Estimates for ideal, clean interfaces

VNi3(001) grown on Gd2Ti2O7(110) was studied in ML-estimated r²SCAN+rVV10 (remark: this method failed a lab check: work of separation), where its work of separation equals 2 J/m².
Au(100) grown on Po(100) was studied in ML-estimated r²SCAN+rVV10, where its work of separation equals 1.28 J/m².
Within ML-estimated r²SCAN+rVV10, Yb(111) grown on GeSb2Te4(0001) (remark: this method failed a lab check: work of separation) is found to have a work of separation of 1.39 J/m².
Fm-3m ZrO2(110) on Cmcm SnSe(111) was studied in ML-estimated r²SCAN+rVV10, where its work of separation equals 0.75 J/m².
Pm-3n V3Si(100) on I41/amd ZrSiO4(110) was studied in ML-estimated r²SCAN+rVV10 (remark: this method failed a lab check: work of separation), where its work of separation equals 1.52 J/m².
TaN(11-20) [P-6m2] grown on WSe2(0001) was studied in ML-estimated r²SCAN+rVV10 (remark: this method failed a lab check: work of separation), where its work of separation equals 1.18 J/m².
Within ML-estimated r²SCAN+rVV10, HfIr3(100) grown on Nb3Sn(110) is found to have a work of separation of 5.96 J/m².
NbB(111) grown on Ag3Sn(001) was studied in ML-estimated r²SCAN+rVV10, where its work of separation equals 2.46 J/m².
Within ML-estimated r²SCAN+rVV10, AlSb(110) grown on AlP(110) is found to have a work of separation of 0.86 J/m².
Ba2ZnAs2(110) grown on CaMg2Sb2(0001) was studied in ML-estimated r²SCAN+rVV10, where its work of separation equals 0.78 J/m².
CoGa(111) grown on Nb2B3(010) was studied in ML-estimated r²SCAN+rVV10, where its work of separation equals 5.13 J/m².
LiZn(110) grown on Ta2C(01-11) was studied in ML-estimated r²SCAN+rVV10, where its work of separation equals 2.48 J/m².
Within ML-estimated r²SCAN+rVV10, Fm-3m Pb(111) on Immm Na2PtO2(011) (remark: this method failed a lab check: work of separation) is found to have a work of separation of 0.57 J/m².
P63/mmc Mo2GaC(10-12) on P-3m1 Ti2O(01-11) was studied in ML-estimated r²SCAN+rVV10, where its work of separation equals 3.4 J/m².
Within ML-estimated r²SCAN+rVV10, Nb2GaC(0001) grown on tetragonal MoO2(100) is found to have a work of separation of 3.53 J/m².
Fm-3m SrF2(110) on I-43d Sc4C3(110) was studied in ML-estimated r²SCAN+rVV10, where its work of separation equals 1.03 J/m².
the Pd(001)–wurtzite-type AlN(10−10) interface was studied in ML-estimated r²SCAN+rVV10 (remark: this method failed its lab check), where its work of separation equals 2.84 J/m².
Mo3Ga(111) grown on InSe(0001) [P63/mmc] was studied in ML-estimated r²SCAN+rVV10 (remark: this method failed a lab check: work of separation), where its work of separation equals 1.52 J/m².
TaB2(10-11) grown on CaCl2(110) was studied in ML-estimated r²SCAN+rVV10 (remark: this method failed a lab check: work of separation), where its work of separation equals 0.43 J/m².
BaCu2O2(001) grown on BiOF(001) was studied in ML-estimated r²SCAN+rVV10, where its work of separation equals 0.71 J/m².
Within ML-estimated r²SCAN+rVV10, ScPd3(110) grown on Pt2Si3(0001) is found to have a work of separation of 3.5 J/m².
Within ML-estimated r²SCAN+rVV10, PtSn2(111) grown on Cu2S(102) (remark: this method failed a lab check: work of separation) is found to have a work of separation of 0.93 J/m².
Within ML-estimated r²SCAN+rVV10, Hf5Ge3(10-10) grown on K2Te(110) (remark: this method failed a lab check: work of separation) is found to have a work of separation of 0.96 J/m².
GdVO4(110) grown on ScVO4(100) was studied in ML-estimated r²SCAN+rVV10, where its work of separation equals 0.88 J/m².
Pd2B(010) grown on TiH2(101) was studied in ML-estimated r²SCAN+rVV10, where its work of separation equals 2.17 J/m².
Within ML-estimated r²SCAN+rVV10, CoSi(100) grown on FeRh(110) is found to have a work of separation of 3.79 J/m².
Nb3Pt(110) grown on SrSb2O6(10-11) was studied in ML-estimated r²SCAN+rVV10 (remark: this method failed a lab check: work of separation), where its work of separation equals 3.78 J/m².
Within ML-estimated r²SCAN+rVV10, Ru(0001) grown on AlAs(110) (remark: this method failed a lab check: work of separation) is found to have a work of separation of 2.55 J/m².
Ni3N(10-11) grown on WSe2(0001) was studied in ML-estimated r²SCAN+rVV10 (remark: this method failed a lab check: work of separation), where its work of separation equals 1.4 J/m².
LiF(100) grown on K2UO4(001) was studied in ML-estimated r²SCAN+rVV10, where its work of separation equals 0.36 J/m².
Within ML-estimated r²SCAN+rVV10, Hf2S(0001) grown on PdSi(101) is found to have a work of separation of 4 J/m².
I4/mmm HfH2(112) on P63/mmc Ru(0001) was studied in ML-estimated r²SCAN+rVV10, where its work of separation equals 3.6 J/m².